Predictions of a model fitted to DFT for real and hypothetical materials (not first-principles results)

According to ML-r2SCAN, S dissolved in Ni at 900 K has a ΔG_seg at grain boundaries of -1.19 eV.
At the ML-r2SCAN+rVV10 level, cubic Pb2Rb2S3 (space group #199) shows a predicted bandgap energy of 1.70 eV.
At the ML-r2SCAN+rVV10 level, amorphous Hf88Si8Lu4 oxide (remark: a learned potential made the glass) shows a modulus of elasticity of 143 GPa.
According to ML-r2SCAN+rVV10 with HSE06 band edges, the Si2CN4(100) (Aea2)/B6P(10-11) (R-3m) interface, lattice match 2 has a VBO (film relative to the substrate) of -1.07 eV.
According to ML-r2SCAN, Cu4Ni5C8 (space group P1) has an enthalpy of formation of 0.20 eV atom⁻¹.
According to ML-r2SCAN, CaIrGa4 (space group Pmma) has a bulk modulus B of 85 GPa.
According to ML-r2SCAN+rVV10, a neutral S vacancy in PuAcS (space group Pmmn) (S-rich) has a ΔE_f of 5.28 eV.
At the ML-r2SCAN level, an orthorhombic CuLiSc(2 1 1) slab (space group #74) shows a WF of 3.30 eV.
At the ML-r2SCAN with hybrid band edges level, the Ho0.6In0.4O1.5–GaN interface (remark: a learned potential made the glass; this method failed a lab check; 4f levels left out) shows a conduction-band offset ΔE_c (insulator relative to the semiconductor) of -0.28 eV.
At the ML-HSE06 level, orthorhombic I4Na2V (space group #65) shows a predicted bandgap energy of 3.78 eV.
According to ML-r2SCAN, triclinic CuF8Sr2 (space group #2) has an electron effective mass m* of 10.4 m0.
According to ML-r2SCAN, the (001) surface of Ho2Al2C3 (space group C2/m) has a surface energy per unit area of 1.56 J m-2.
At the ML-r2SCAN level, tetragonal Au7GaSr2 (space group #115) shows a bulk resistivity at room temperature of 28.6 uOhm cm.
At the ML-r2SCAN level, In/Yb site exchange in cubic InYb (space group #220) (charge: 0) shows an antisite pair formation energy (nearby sites) of 2.25 eV.
According to an ML model of the study of adsorption in HSE06 (starting from r2SCAN's structures), a monoclinic Cr3NaO38Si13U(1 1 0) slab (space group #12) has an E_ads of CO (HSE06) of -1.01 eV.
At the ML-r2SCAN level, an orthorhombic AsMgPSn(1 1 0) slab (space group #24) shows a surface energy per unit area of 0.74 J m-2.